Properties predicted by machine learning for materials that may not exist (not calculations).

[ML-r²SCAN+U] AgAsS (Pnma): shear modulus = 13.3 GPa
[ML-r²SCAN+rVV10 with HSE06 band edges] ordered ZrSe1.5S0.5 (Pmn2_1), Vac_S center, in the growth limit that most favours this defect (remark: further charges may be stable): formation energy ΔEf with the Fermi level at the center of the bandgap = 1.40 eV
[ML-r²SCAN+rVV10] SeSCl8 (0 1 1) (P2_1/c): VBM depth below vacuum = 7.21 eV
[ML-DFT (r2SCAN)] PbTe2O4 (Pccn), (100) surface: surface energy γ = 0.19 J m⁻²